Approximate values from a learned model (not calculations)

## Co2 Pt2 Y1 (#12)
ML-r2SCAN meta-GGA results
bare plasma frequency ωpl: 3.6 eV

## Sn3AsS2 (P-3m1)
ML-r2SCAN meta-GGA results
bare plasma frequency ωpl: 4.7 eV